Approximate values: calculated results with some random noise added.

The approximate DFT-r2SCAN ΔG_seg (bulk → GB) for the Zr impurity in Mo at T = 500 K is -0.56 eV.
Entry for the N impurity in Ni at T = 650 K: approximate DFT-r2SCAN ΔG_seg (bulk → GB) = -1.0 eV.
In approximate DFT-r2SCAN, the ΔG_seg (bulk → GB) associated with the Au impurity in Ti at T = 850 K is about -0.4 eV.
With exchange and correlation described by approximate DFT-r2SCAN, the ΔG_seg (bulk → GB) for the F impurity in Ru at T = 650 K is -1.84 eV.
Checked the approximate DFT-r2SCAN ΔG_seg (bulk → GB) for the Rh impurity in Ta at T = 400 K and got about -0.30 eV.
In this work, the ΔG_seg (bulk → GB) for the P impurity in Pd at T = 400 K at the approximate DFT-r2SCAN level is about -1.34 eV.
The entry for the O impurity in Pd at T = 750 K records the approximate DFT-r2SCAN ΔG_seg (bulk → GB) as -0.7 eV.
For the Sb impurity in Ir at T = 750 K, the ΔG_seg (bulk → GB) at the approximate DFT-r2SCAN level of theory is -0.9 eV.
For the Hg impurity in Cu at T = 650 K, the ΔG_seg (bulk → GB) at the approximate DFT-r2SCAN level of theory is about -0.7 eV.
As for the La impurity in W at T = 850 K, the ΔG_seg (bulk → GB) with approximate DFT-r2SCAN comes out at -2.83 eV.
What does approximate DFT-r2SCAN give for the ΔG_seg (bulk → GB) of W in Pd at 600 K? about -0.28 eV.
The predicted ΔG_seg (bulk → GB) for the Sb impurity in Au at T = 600 K, using approximate DFT-r2SCAN, is about -0.30 eV.
The approximate DFT-r2SCAN value of the ΔG_seg (bulk → GB) for the Zn impurity in Rh at T = 450 K is 0.1 eV.
Turning to the Mg impurity in Cu at T = 400 K, the approximate DFT-r2SCAN ΔG_seg (bulk → GB) amounts to about -0.50 eV.
We report the approximate DFT-r2SCAN ΔG_seg (bulk → GB) for I in Pd at 600 K as about -0.8 eV.
